Ta6Nb5Rh (Immm, orthorhombic) by ML-r2SCAN => formation energy per atom -0.12 eV atom⁻¹
NiGe on top of AlN(000-1) by ML-r2SCAN => interfacial energy γ 2.15 J/m2
LaPt2 on AlGaSb2(001) by ML-r2SCAN => interfacial energy γ 0.07 J/m2
K2MoF6 (P-3m1) by ML-GW (G₀W₀@r²SCAN) => predicted bandgap 3.61 eV
ScGa7P8 (P-4m2, tetragonal) by ML-r²SCANh => static relative permittivity 11.1
MgAl2In3Si6 (P4/mmm, tetragonal) by ML-r2SCAN => formation energy per atom 0.20 eV atom⁻¹
MgCu2 on top of Si(111), with W segregated at the interface by ML-r²SCAN with HSE06 band edges (remark: this method failed a lab check) => Schottky barrier height for electrons 0.50 eV
amorphous Si56B28Zr12Ca4 oxide by ML-r²SCAN with HSE06's shift (remark: a learned potential made the glass; this method failed a lab check) => predicted optical band gap (Tauc) 6.13 eV
Lu6Sb2IBr6 (P-31m, trigonal) by ML-r2SCAN => G-modulus 9.4 GPa
Y6SeS5 (C2/m, monoclinic) by ML-HSE06 => predicted bandgap 0.00 eV
Ni2In3 on top of ZnSe(001) by ML-r2SCAN => interfacial energy γ 0.76 J/m2
Cs2NaMn3F12 (P-1, triclinic) by ML-r²SCAN+U => effective mass of holes 5.2 mₑ
Na3Y3B6Pb2O17 (Pmm2) by ML-r2SCAN => r2SCAN electronic dielectric constant 3.27
NbIr2 (Fd-3m, cubic) by ML-r²SCAN+rVV10 => G-modulus 152 GPa
Ca9Y2ScP9 (P213, cubic) by ML-r2SCAN => predicted bandgap 1.47 eV
MgHfCo2 (P4/mmm, tetragonal), (111) face by ML-r2SCAN => electron work function 4.08 eV
WN on top of Ge(111) by ML-r²SCAN with HSE06 band edges (remark: this method failed a lab check) => Schottky barrier height for electrons 0.46 eV
CdFeNi20O22 (R-3) by ML-r²SCAN+U => incompressibility 211 GPa
film of Au(111) on BaO(001) (rock salt structure) by ML-r²SCAN+rVV10 (remark: this method failed a lab check) => work of separation W_sep 0.80 J/m2
Cs2Zn3SnP4 (Ibam, orthorhombic), (001) face by ML-r2SCAN => VBM depth below vacuum 1.52 eV
YSc2InS6 (R3, rhombohedral), 300 K by ML-r2SCAN => κ_L (isotopically pure) 2.71 W/m-K
Ca4Bi2Si2O11 (C2), O vacancy by ML-r²SCAN with HSE06 band edges (remark: further charges may be stable) => ε(+/0) − E_v 2.73 eV
Sn (I41/amd, tetragonal), dilute Zn impurity by ML-r2SCAN => enthalpy of dissolution of the solute from its elemental form 0.35 eV
BaAg2GeSe4 (P3121, trigonal) by ML-r²SCAN+rVV10 => predicted bandgap 1.04 eV